# Estimates from a network trained on simulations for known or invented materials (not simulated directly)

I₂OPa in R3m, No. 160, (11-20)-oriented surface, from the bulk band edges; ML-r2SCAN; electron affinity 4.15 eV
CuO₇SrV₂ in Pnma, No. 62, (100)-oriented surface, from the bulk band edges; ML-r2SCAN; electron affinity 5.06 eV
Mg4ZnSe5 in R3m, (11-23) surface, from the bulk band edges; ML-r²SCAN+rVV10; electron affinity 3.76 eV
K9LiTaP3S14 in R-3, (10-14) surface, from the bulk band edges; ML-HSE06; electron affinity 1.80 eV
Sr2MnWO6 in P21/c, (10-1) surface, from the bulk band edges; ML-HSE06; electron affinity 2.71 eV
NbS₄ in C2/c, No. 15, (010)-oriented surface, from the bulk band edges; ML-r²SCAN+rVV10; electron affinity 3.66 eV
Mg3GeO in Imma, (001) surface, from the bulk band edges; ML-r2SCAN; electron affinity 2.47 eV
BiDyZn in F-43m, No. 216, (110)-oriented surface, from the bulk band edges; ML-r2SCAN (remark: 4f levels left out); electron affinity 3.44 eV
CoSSb in P2₁3, No. 198, (100)-oriented surface, from the bulk band edges; ML-r2SCAN; electron affinity 4.32 eV
LiSbZn in P6₃/mmc, No. 194, (11-24)-oriented surface, from the bulk band edges; ML-HSE06; electron affinity 3.28 eV
SrLaAsS4 in P21/m, (011) surface, from the bulk band edges; ML-HSE06; electron affinity 3.01 eV
BaCu₂Ge₂O₇ in Pnma, No. 62, (011)-oriented surface, from the bulk band edges; ML-r2SCAN; electron affinity 4.02 eV
ZnInPS in R3m, (11-20) surface, from the bulk band edges; ML-HSE06; electron affinity 3.92 eV
Ba₂₁Br₁₆S₂₈Si in P-1, No. 2, (01-1)-oriented surface, from the bulk band edges; ML-r²SCAN+rVV10; electron affinity 2.19 eV
K6Na3AlP4 in P63/mmc, (10-10) surface, from the bulk band edges; ML-HSE06; electron affinity 0.85 eV
Ag₂GeHfO₅ in C2/m, No. 12, (10-1)-oriented surface, from the bulk band edges; ML-HSE06; electron affinity 4.34 eV
Ca₅O₆Sr in C2/m, No. 12, (001)-oriented surface, from the bulk band edges; ML-HSE06; electron affinity -0.43 eV
Ag₂HgS₄Si in I-42m, No. 121, (001)-oriented surface, from the bulk band edges; ML-HSE06; electron affinity 4.09 eV
AgF₅Zr in Immm, No. 71, (010)-oriented surface, from the bulk band edges; ML-r2SCAN; electron affinity 3.92 eV
B₄Fe₃O₁₂Y in R32, No. 155, (0001)-oriented surface, from the bulk band edges; ML-HSE06; electron affinity 3.95 eV
orthorhombic perovskite O₃PrRh, (010)-oriented surface, from the bulk band edges; ML-HSE06 (remark: 4f levels left out); electron affinity 4.01 eV
F₈Na₂PdSn in P-1, No. 2, (11-2)-oriented surface, from the bulk band edges; ML-r2SCAN; electron affinity 5.37 eV
CuFe2GaS4 in I-42m, (112) surface, from the bulk band edges; ML-r2SCAN; electron affinity 4.57 eV
Ba2Ga2Ge9As4 in P1, (1-11) surface, from the bulk band edges; ML-r²SCAN+rVV10; electron affinity 3.74 eV